# Output of a DFT surrogate for known or invented materials (not calculations)

Fm-3m Rb2TeCl6(100) on R-3m RbDyO2(0001) / ML-r²SCAN+rVV10 with HSE06 band edges (remark: 4f levels left out) / valence band offset of Rb2TeCl6 with respect to RbDyO2 -1.84 eV
F-43m ZnSe(110) on F-43m ScNiBi(110) / ML-r²SCAN+rVV10 with HSE06 band edges / valence band offset of ZnSe with respect to ScNiBi -1.88 eV
Pmn21 Ag3PSe4(110) on C2/m AlNbO4(20-1) / ML-r²SCAN+rVV10 with HSE06 band edges / valence band offset of Ag3PSe4 with respect to AlNbO4 1.71 eV
anosovite-type Ta3N5 (110) on a hexagonal InGaO3 (0001) substrate / ML-r²SCAN+rVV10 with HSE06 band edges / valence band offset of Ta3N5 with respect to InGaO3 2.07 eV
Fm-3m LuN(100) on P-421m BaTe3(100), fit 2 / ML-r²SCAN+rVV10 with HSE06 band edges / valence band offset of LuN with respect to BaTe3 0.86 eV
hexagonal CdSe (11-20) on a trigonal Mg3Sb2 (10-11) substrate, coincidence cell 2 / ML-r²SCAN+rVV10 with HSE06 band edges / valence band offset of CdSe with respect to Mg3Sb2 -1.38 eV
cubic AgCl (111) on a tetragonal BiOF (001) substrate / ML-r²SCAN+rVV10 with HSE06 band edges / valence band offset of AgCl with respect to BiOF 1.51 eV
orthorhombic PdSe2 (001) on a cubic GaAs (100) substrate / ML-r²SCAN+rVV10 with HSE06 band edges / valence band offset of PdSe2 with respect to GaAs -0.22 eV